formula & symmetry & case & functional & remark & result \\
\hline
Sr3Ga2 & C2/c & (10-1) surface plane & ML-r²SCAN & - & workfunction 2.53 eV \\
Be4NbP2O11 & C2/m & - & ML-HSE06 & - & static dielectric constant 7.1 \\
Ca5Y3 & Pmmm & - & ML-r²SCAN & - & E_form 0.08 eV atom⁻¹ \\
La2Y2CoSb4Pd3 & P-43m & - & ML-HSE06 & - & estimated energy band gap 0.07 eV \\
Hf2NbIn & P4 & - & ML-r²SCAN & - & shear modulus G 46.0 GPa \\
Be2ZnS3 & Cmc2_1 & (010) surface plane & ML-r²SCAN+rVV10 & - & γ_surf 0.74 J/m^2 \\
ZnScGaSe3S & P1 & - & ML-r²SCAN+rVV10 & - & E_form -1.19 eV atom⁻¹ \\
W(110)/Sc2Si2O7(110) interface & - & - & ML-r²SCAN+rVV10 with HSE06 band edges & - & n-type SBH 1.74 eV \\
glassy Hf0.7Zr0.3OxNy (N/(N+O) = 0.39) & - & - & ML-r²SCAN+rVV10 & a learned potential made the glass & Young's modulus 160 GPa \\
Cu3Au(111)/Ca-terminated CaTiO3(010) interface & - & - & ML-r²SCAN+rVV10 with HSE06 band edges & - & n-type SBH 1.29 eV \\
FeGe deposited on ZnS(001) & - & - & ML-r²SCAN & - & specific interface energy γi 1.54 J/m^2 \\
BSCl & Pmn2_1 & - & ML-r²SCAN & - & shear modulus G 15.9 GPa \\